Estimates, from a fitted model

For each compound: ML-estimated Debye temperature Θ_D [K]; ML-estimated volume per atom V₀ [Å³]; ML-estimated coefficient of thermal conductivity [W/(cm K)]
potassium hexabromopalladate(IV) | 142 30.1 0.0078
Ba2.66Mo2.34Si3 | 234 25.7 0.032
InRe2Pd | 258 15.97 0.18
CeNiAg2 | 185 19.20 0.20
LaMn2As2 | 268 20.9 0.027
LaSb2Ni | 258 24.1 0.11
Fe1.05Rh0.95 | 355 13.36 0.59
Mn0.95Sr0.05O2 | 599 10.10 0.10
Im-3 MnP12Ru4 | 554 14.67 0.09
P-62m HfSiRh | 330 15.54 0.09
AuSi | 233 17.62 0.34
HoNi4Si2 | 413 13.34 0.14
NiSnTe3 | 170 26.9 0.020
Ni4Sb10.29Sn1.71 | 237 22.8 0.19
LaSb12Pd4 | 219 24.7 0.058
Er2Zr0.08Ti1.92O7 | 519 11.66 0.018
V0.11Ta0.89 | 252 17.67 0.32
SiNi3Sb | 318 13.39 0.18
Sr2K6P5 | 241 30.7 0.012
SrAl0.72Ga0.28Ge | 278 25.1 0.11
Sr2Pd2As2OF2 | 233 17.53 0.030
CsSr2 | 87.9 69.3 0.042
Ta0.97W0.03FeCl | 247 17.38 0.031
Cmcm Cs3NaSn4 | 124 43.1 0.0046